Estimated by a model fitted to DFT

## wurtzite BeO, Be monovacancy and N substituting for O on neighbouring sites
estimated HSE06 results
remark: shallow levels aren't counted
+1/0 level relative to the VBM: 2.4 eV